# Properties predicted by machine learning for materials that may not exist

When YGa2Si2 (P4/nmm) is calculated with ML-r²SCAN, the ħω_p (max) is 6.2 eV.

We ran ML-r²SCAN on SmAg3Ge2 (P6/mmm) and found that its bulk modulus is 88 GPa.

When a neutral Pd vacancy in SrPdAs (P63/mmc) (Pd-rich) is calculated with ML-r²SCAN, the change in net magnetisation is 0.0 μB.

We ran ML-r2SCAN+U on LiHoCoWO$_{6}$ (No. 4) and found that its arithmetic mean of the phonon frequencies is 358 cm^-1.